Wherever a method is named below, the value is a machine-learned estimate of what it would give, not a calculation or measurement. Some random noise has been added.

The estimated r²SCAN value of the best-site segregation energy for Zn on a host lattice site at the boundary between SiGe (001) and a film of Ru₂Si (remark: an idealized interface) is -0.6 eV.
Going by estimated r²SCAN, the best-site segregation energy for a single Pd interstitial in the interfacial region of TaCr₂ (relaxed from COD 1527318)/Si (111) (remark: an idealized interface) should be -1.8 eV.
The estimated r²SCAN prediction for the interfacial segregation energy (energy at the preferred interface site, taking the semiconductor interior as zero) of an interface between NbNi₃ (relaxed from COD 1522733) and Si (111) containing substitutional In (remark: an idealized interface) is -1.44 eV.
Method: estimated r²SCAN; property: dopant segregation energy (positive if the dopant prefers the semiconductor interior to every interface site); structure: O at an interstitial site at the junction of Rh and Si (111) (remark: an idealized interface); value: -0.3 eV.
Result for one Cu atom in an interstitial position at the interface between Ti₃Sb and Si (001) (remark: an idealized interface), estimated r²SCAN level, best-site segregation energy: -1.6 eV.
Q: What is the estimated r²SCAN segregation energy (final minus initial energy as the dopant leaves the semiconductor interior for the best interface site) for interstitial Ni at the junction of Mo and Ge (111) (remark: an idealized interface)? A: -1.7 eV.
This section concerns a substitutional Zn atom at the amorphous TaYO₄/Si (001) interface (remark: an idealized interface; a learned potential made the glass), whose bulk-to-interface segregation energy in estimated r²SCAN is -0.3 eV.
The entry for C at a site normally held by Ge at the interface that Ge (111) forms with YC₂ (relaxed from COD 1532420) (remark: an idealized interface) records the estimated r²SCAN dopant segregation energy (positive if the dopant prefers the semiconductor interior to every interface site) as -1.26 eV.
Note on Al at an interstitial site at the interface of YSb (rock salt) on Ge (001) (remark: an idealized interface): interfacial segregation energy (energy at the preferred interface site, taking the semiconductor interior as zero) with estimated r²SCAN is -2.1 eV.
